Approximate values from a learned model (not calculations).

Si0.03125Ge0.96875/AlAs0.375Sb0.625 on Hg0.375Mg0.625S(001) was studied in ML-HSE06 + SOC (remark: this method failed a lab check), where its barrier height for holes going from Si$_{0.03125}$Ge$_{0.96875}$ to AlAs$_{0.375}$Sb$_{0.625}$ equals 0.42 eV.
AlGaSb (Al content 87.5%)/In$_{0.8125}$Ga$_{0.1875}$P$_{0.5}$Sb$_{0.5}$, strained to InAs (001) was studied in ML-HSE06 + SOC (remark: this method failed a lab check), where its barrier height for holes going from Al$_{0.875}$Ga$_{0.125}$Sb to In$_{0.8125}$Ga$_{0.1875}$P$_{0.5}$Sb$_{0.5}$ equals 0.03 eV.
InAlN (In content 6.25%)/InGaN (In content 25%), strained to GaN (0001) was studied in ML-HSE06 + SOC (remark: this method failed a lab check), where its barrier height for holes going from In$_{0.0625}$Al$_{0.9375}$N to In$_{0.25}$Ga$_{0.75}$N equals -0.81 eV.
AlGaN (Al content 75%)/InGaN (In content 18.75%), strained to AlN (0001) was studied in ML-HSE06 + SOC (remark: this method failed a lab check), where its barrier height for holes going from Al$_{0.75}$Ga$_{0.25}$N to In$_{0.1875}$Ga$_{0.8125}$N equals -0.98 eV.
Within ML-HSE06 + SOC, SiGe (Ge content 31.25%)/SiSn (Sn content 6.25%), strained to Si$_{0.53125}$Ge$_{0.46875}$ (110) (remark: this method failed a lab check) is found to have a barrier height for holes going from Si$_{0.6875}$Ge$_{0.3125}$ to Si$_{0.9375}$Sn$_{0.0625}$ of 0.07 eV.
Within ML-HSE06 + SOC, CdMgTe (Cd content 37.5%)/Hg$_{0.375}$Cd$_{0.625}$Se$_{0.5625}$Te$_{0.4375}$, strained to CdTe (001) (remark: this method failed a lab check) is found to have a barrier height for holes going from Cd$_{0.375}$Mg$_{0.625}$Te to Hg$_{0.375}$Cd$_{0.625}$Se$_{0.5625}$Te$_{0.4375}$ of -0.38 eV.
aluminum phosphide/GaAsP (P content 31.25%), strained to ZnSe (110) was studied in ML-HSE06 + SOC (remark: this method failed a lab check), where its barrier height for holes going from AlP to GaAs$_{0.6875}$P$_{0.3125}$ equals -0.87 eV.
Al0.125Ga0.875Sb/AlAs0.3125Sb0.6875 on InP(001) was studied in ML-HSE06 + SOC (remark: this method failed a lab check), where its barrier height for holes going from Al$_{0.125}$Ga$_{0.875}$Sb to AlAs$_{0.3125}$Sb$_{0.6875}$ equals 0.67 eV.
Within ML-HSE06 + SOC, GaAsSb (Sb content 93.75%)/GaPSb (Sb content 50%), strained to InAs (001) (remark: this method failed a lab check) is found to have a barrier height for holes going from GaAs$_{0.0625}$Sb$_{0.9375}$ to GaP$_{0.5}$Sb$_{0.5}$ of 0.13 eV.
Within ML-HSE06 + SOC, In$_{0.5}$Ga$_{0.5}$P$_{0.75}$Sb$_{0.25}$/aluminum arsenide, strained to GaAs (001) (remark: this method failed a lab check) is found to have a barrier height for holes going from In$_{0.5}$Ga$_{0.5}$P$_{0.75}$Sb$_{0.25}$ to AlAs of 0.81 eV.
Within ML-HSE06 + SOC, GaAs0.375Sb0.625/GaSb on GaSb(001) (remark: this method failed a lab check) is found to have a barrier height for holes going from GaAs$_{0.375}$Sb$_{0.625}$ to GaSb of -0.04 eV.
gallium arsenide/In$_{0.5}$Al$_{0.5}$As$_{0.5625}$P$_{0.4375}$, strained to InP (001) was studied in ML-HSE06 + SOC (remark: this method failed a lab check), where its barrier height for holes going from GaAs to In$_{0.5}$Al$_{0.5}$As$_{0.5625}$P$_{0.4375}$ equals 0.56 eV.